Predictions of a model fitted to DFT for known or invented materials:

With ML-r²SCAN, we obtain for Ba2IrOF6 [Cc] an estimated direct band gap deformation potential ∂Eg,dir/∂ln V of 0.1 eV. With ML-r²SCAN, we obtain for Na3B(PO4)2 [P-1] an estimated direct band gap deformation potential ∂Eg,dir/∂ln V of -5.5 eV.